Compound  Symmetry  System  Functional  Remark  Result
monoclinic TiBa$_2$S$_4$  P2$_1$/m  I-on-S substitution (IS), in the growth that favours it most  ML-r2SCAN+rVV10 with HSE06 band edges  further charges may be stable  E$_{form}$ (E$_F$ at midgap) 1.2 eV
triclinic Rb$_2$SiTeSe$_2$  P-1  -  ML-r2SCAN+rVV10  -  hole effective mass m$_h$* 2.3 m₀